At the ML-r2SCAN level, Rb₅BO₆ (001) [C2/m] shows a surface energy of 0.26 J/m^2.
According to ML-r²SCAN with HSE06 band edges, Ca5Sb3 on 3C-SiC(001) (remark: this method failed a lab check) has an n-type barrier height of 0.39 eV.
At the ML-r²SCAN+rVV10 with HSE06 band edges level, Au (111) [Fm-3m]/SrZn₂As₂ (0001) [P-3m1] (remark: this method failed a lab check) shows an n-type barrier height of 0.79 eV.
At the ML-r2SCAN level, In8Pd21Pt8Rh3 [Imm2] shows an enthalpy of formation of -0.33 eV/atom.